Machine-learning estimates for possibly hypothetical materials

ML-DFT-r2SCAN gives the a-SiO2/a-HfO2 interface with Lu–Sn oxide interlayer (cation ratio 50:50) (remark: a learned potential made the glass; this method failed a lab check; the HfO2 is largely crystalline) a shift in threshold voltage of -0.131 V.

ML-r2SCAN with HSE06's shift predicts that amorphous Si41B40Sr19 oxynitride with 28% N (remark: a learned potential made the glass; this method failed a lab check) has an estimated optical gap E_opt from Tauc extrapolation of 5.36 eV.